intermetallic RuNi$_2$AuAl$_4$ [No. 166] by ML-DFT (r2SCAN) → cohesive energy with SOC 4.75 eV atom⁻¹
W3FeN [I4cm] by ML-DFT-PBEsol → abs((N_↑ − N_↓)/(N_↑ + N_↓)) at E$_F$ 2.8 %
rubidium manganese indium chloride RbMnInCl$_6$ [No. 163] by ML-r2SCAN+rVV10 shifted to the HSE06 gap → direct optical absorption onset E$_{onset}$ at 10 μm⁻¹ 5.63 eV
Hg2Cd [I4/mmm] by ML-r2SCAN+rVV10 → imaginary part of the dielectric constant at a wavelength of 633 nm 18.7
ordered MnSn$_{0.5}$Ge$_{0.5}$ [No. 4] by ML-DFT (r2SCAN) → N(E$_F$) 0.479 per eV per atom
Ca2CuIn3 [P3m1] by ML-DFT (r2SCAN) → Poisson ratio 0.223
intermetallic Pt$_2$Co$_3$Zn$_2$ [No. 166] by ML-DFT (r2SCAN) → bulk modulus (K) 184 GPa
calcium nickel tungsten oxide Ca$_2$NiWO$_6$ [No. 225] by ML-PBEsol+U → lattice contribution to the static dielectric constant 25.1
strontium rhodium nitride Sr$_6$RhN [No. 12] by ML-r2SCAN+rVV10 → speed of sound (longitudinal) 3.16 km s⁻¹
gallium tin oxide Ga$_8$Sn$_3$O$_{16}$ [No. 164] by ML-DFT (r2SCAN) → F$_{vib}$ including zero-point energy at 298 K 38 meV per atom
Sr3CaHf3Bi2Sb7 [Pmmn] by ML-r2SCAN+rVV10 → second-order elastic constant C$_{33}$ 81 GPa
gold copper cobalt oxide Au$_2$CuCoO$_4$ [No. 10] by ML-r2SCAN+U shifted to the HSE06 gap → direct optical absorption onset E$_{onset}$ at 1 μm⁻¹ 1.64 eV